Estimated by a model fitted to DFT

ML-predicted r2SCAN+rVV10 predicts that cubic ScAl3 (100)/full-Heusler Co2FeAl (110) has a work of separation of 3.57 J/m2.